README: all listed values are machine-learned estimates of what the stated method would give and should not be cited as calculations or measurements. Some random noise has been added.

The estimated r²SCAN+rVV10 result for the relaxed work of separation (impurity left on the energetically preferred surface) of the Au(001)/rhombohedral MoB2-structured MoB2(10-14) interface with 2.9e14 atoms/cm² of phosphorus (remark: this method has passed no lab check, and failed one on pairs that react) is 2.0 J/m2.
The short answer is that the estimated r²SCAN+rVV10 relaxed interfacial work of separation for an overlayer of Ru(0001) on Ti-ended tetragonal perovskite-structured PbTiO3(100) with an amount of manganese equivalent to 0.85 ML at the buried interface (remark: this method failed a lab check: a work of adhesion's change between two substrates) is 3.0 J/m2.
Density functional theory with estimated r²SCAN puts the relaxed separation work (lower of the values for leaving the impurity on the film or on the substrate) for a film of Pd(001) on rutile-structured RuO2(100) with 10.8 fluorine atoms per square nanometre at the interface (remark: not checked against measurements) at 1.4 J/m2.
According to estimated r²SCAN+rVV10, the separation energy per unit area (after relaxation, impurity kept on the side that minimizes the energy) for TiN(001) bonded to rock salt-structured MgO(110) with carbon at 9.4 atoms per nm² in between (remark: this method failed a lab check: a work of adhesion's change between two substrates) equals about 1.0 J/m2.
With estimated r²SCAN, the work of separation for the W(110)/orthorhombic perovskite-structured YAlO3(010) interface after the addition of chromium at 4.6 atoms per nm² (remark: not checked against measurements) is 2.82 J/m2.
Estimated r²SCAN predicts the work of separation after relaxation for an overlayer of In(101) on rock salt-structured LiF(110) with 6.7e14 titanium atoms per square centimetre at the buried interface (remark: not checked against measurements) to be about 0.8 J/m2.
The predicted relaxed work of separation (cost per unit area of detaching the film, with the impurity on the more favourable face) for a layer of Al3Sc(111) on a substrate of VSi-ended A15-structured V3Si(001) with 6.9e14 magnesium atoms per square centimetre sandwiched between them (remark: this method has passed no lab check, and failed one on pairs that react), using estimated r²SCAN+rVV10, is 1.91 J/m2.
According to estimated r²SCAN, the relaxed separation work for Ta(110) deposited over a sheet density of 8.1e14 titanium atoms per cm² on rhombohedral oxyfluoride-structured YOF(0001) (remark: not checked against measurements) equals 1.3 J/m2.
If estimated r²SCAN+rVV10 is used for B-type pentoxide-structured Nb2O5(111) covered first with 8.9 atoms of boron per square nanometre and then with Pt(111) (remark: this method failed a lab check: a work of adhesion's change between two substrates), the resulting separation energy per unit area (after relaxation, impurity kept on the side that minimizes the energy) is 1.9 J/m2.
Turning to an interface holding boron at a coverage of 1 ML between In(101) and lithium niobate-structured LiNbO3(11-20) (remark: this method failed a lab check: a work of adhesion's change between two substrates), the estimated r²SCAN+rVV10 relaxed interfacial work of separation amounts to 0.7 J/m2.
The estimated r²SCAN+rVV10 functional places the relaxed work of separation (impurity left on the energetically preferred surface) for Al-ended 211 MAX-structured Nb2AlC(0001) covered first with 11.2 atoms of sulfur per square nanometre and then with Bi(0001) (remark: this method has passed no lab check, and failed one on pairs that react) at 0.24 J/m2.
The estimated r²SCAN+rVV10 value of the relaxed work of separation (cost per unit area of detaching the film, with the impurity on the more favourable face) for the RuAl(110)/orthorhombic perovskite-structured YAlO3(100) junction incorporating 2.6e14 atoms/cm² of carbon (remark: this method failed a lab check: a work of adhesion's change between two substrates) is about 1.62 J/m2.
When the interface between Ru(0001) and In2O3(0001) (corundum type) containing 6.4 nitrogen atoms per square nanometre (remark: this method failed a lab check: a work of adhesion's change between two substrates) is treated with estimated r²SCAN+rVV10, the work of separation (relaxed separated slabs minus the joined interface, per unit area, with the impurity on its preferred side) is 1.2 J/m2.
In the case of Co(0001) on rock salt-structured TiN(110) with 6.3 atoms of sulfur per square nanometre between them (remark: not checked against measurements), the relaxed work of separation (cost per unit area of detaching the film, with the impurity on the more favourable face) from estimated r²SCAN is 1.59 J/m2.
Here the interfacial work of separation for Co(0001)/wolframite-structured MgWO4(010) with hydrogen at 5.8 atoms per nm² between film and substrate (remark: not checked against measurements) is given by estimated r²SCAN as about 0.2 J/m2.
With the estimated r²SCAN functional, the relaxed separation energy per unit area for a layer of Pd(001) on a substrate of O-ended delafossite-structured PtCoO2(0001) with nitrogen at an areal density of 9.7 nm^-2 sandwiched between them (remark: not checked against measurements) works out to about 0.5 J/m2.
For an overlayer of Pd(001) on Sr-ended orthorhombic perovskite-structured SrHfO3(101) with 1.4e15 chlorine atoms per square centimetre at the buried interface (remark: not checked against measurements), we find the estimated r²SCAN work of separation (relaxed, with the impurity staying on whichever surface gives the lower energy) to be 1.0 J/m2.
Based on estimated r²SCAN, the relaxed film-substrate work of separation for the Bi(0001)-on-W-ended tungsten carbide-structured WC(0001) interface carrying oxygen at a coverage of 2.14 ML (remark: not checked against measurements) is estimated at 0.1 J/m2.
